Values estimated by a neural network for real and hypothetical materials (not first-principles results)

formula; symmetry; case; functional; remark; result
Pb16FeZr15O48; No. 1; -; ML-r²SCAN; -; bulk modulus 100 GPa
tin disulfide monolayer/cadmium(0001); -; -; ML-r2SCAN+rVV10; -; unrelaxed work of separation 0.5 J/m²
C7H8Cl3N4OIr; P-1; -; ML-r2SCAN+rVV10; -; hole mass 7 m_e
Mg13Zr2NiMo16O41; No. 12; -; ML-r2SCAN+U; -; predicted band gap 2.5 eV
ordered Sr0.8Ca0.2O; No. 87; Na_i, in the growth regime where the defect forms most readily; ML-r2SCAN with HSE06 band edges; further charges may be stable; formation energy with Fermi level in mid gap 1.7 eV
TiRhGa2; No. 123; -; ML-r²SCAN; -; bulk modulus 158 GPa
Cd16Ca16OTe31; Cmm2; (001) surface; ML-r²SCAN; -; surface energy 0.4 J/m2
amorphous Ge66Hf21In13 oxide; -; -; ML-r²SCAN; a learned potential made the glass; static dielectric constant 10
BaPtP2O7; No. 62; (111) facet, from the bulk band edges; ML-r²SCAN; -; ionization energy 5.8 eV
GaN/Mg0.25Cd0.0625Zn0.6875O on MgO(10−10); -; -; ML-HSE06 + spin-orbit coupling; this method failed a lab check; hole barrier from the first layer into the second 0.2 eV
β-(Al0.75Ga0.25)2O3/β-Al0.25In0.25Ga1.5O3 heterojunction, strained to β-Ga2O3 (001); -; -; an ML model of a dielectric-dependent hybrid + spin-orbit coupling; this method failed a lab check; electron barrier from the first layer into the second -1.3 eV
BiMoF10; I-4; -; ML-r2SCAN+rVV10; without LO-TO splitting; top optical phonon 741 cm-1
Co18RuPt3Rh2; P1; -; ML-r²SCAN; -; shear modulus 87 GPa
TaNi2(001) [I4/mmm]/cadmium sulfide (100) [F-43m]; -; -; ML-r2SCAN+rVV10 with HSE06 band edges; this method failed a lab check; electron barrier 0.8 eV
P4mm BaTiO3(110) on Pm-3m Ca3BiN(110); -; -; ML-r2SCAN+rVV10; this method failed a lab check; work of separation 1.0 J/m²
amorphous O56Si44 oxynitride with 58% N; -; -; ML-r2SCAN+rVV10; a learned potential made the glass; Young's modulus 123 GPa
RbSiF4; No. 129; -; ML-r2SCAN+U; -; mean electron mass 1.1 m_e
C4H2O2SCl2; No. 15; -; ML-r2SCAN+D4; -; bulk modulus 11 GPa
BeZnSn2As4; No. 82; Si_Sn; ML-r2SCAN with HSE06 band edges; further charges may be stable; transition level above valence band (+1/0) 0.0 eV
Ga7AlP8; F-43m; Si on Al's site; an ML model of the study of a defect (r2SCAN, against HSE06's band edges); further charges may be stable; defect's formation energy in mid-gap, under the growth that favours it 0.1 eV
Li4ZnP2; P63mc; -; ML-r2SCAN+rVV10; -; mean electron mass 0.4 m_e
Mg2CrCl6; No. 12; -; ML-r2SCAN+U+rVV10; -; hole mass 8 m_e
Ca3AcSb2N; No. 71; -; ML-r2SCAN+rVV10; -; mean electron mass 0.25 m_e
Al0.0625Ga0.9375As0.5Sb0.5/AlGaSb (Al fraction 0.25) heterojunction, strained to GaAs (001); -; -; ML-HSE06 + spin-orbit coupling; this method failed a lab check; hole barrier from the first layer into the second -0.4 eV
H25C23N2O5; P-1; -; ML-HSE06, on the structure from r2SCAN; -; electronic permittivity in HSE06 2.8
Nd3Sc5O12; No. 230; -; ML-r²SCAN; -; mean electron mass 1.0 m_e
NaBa3SiS3; I-43m; -; ML-DD-r2SCANH with spin-orbit coupling; -; predicted band gap 2.3 eV
AsNbO4; No. 169; -; ML-r²SCAN; -; electronic permittivity by r2SCAN 4.3
HfFeSi3; C2221; Si and Fe on each other's sites, charge: 0; ML-r²SCAN; -; energy to exchange two nearby atoms 2.4 eV
SrZr0.75Hf0.25O3/strontium stannate heterojunction, strained to KNbO3 (001); -; -; an ML model of a dielectric-dependent hybrid + spin-orbit coupling; this method failed a lab check; electron barrier from the first layer into the second -1.7 eV
glassy SiAsTeS (atomic ratio Si:As:Te:S = 8:22:67:3); -; -; ML-r2SCAN+D3; a learned potential made the glass; predicted gap without tail states 1.0 eV
glassy Zn24.4In14.7Ga3.1Ge2.2O55.6; -; -; ML-r²SCAN; a learned potential made the glass; static dielectric constant 14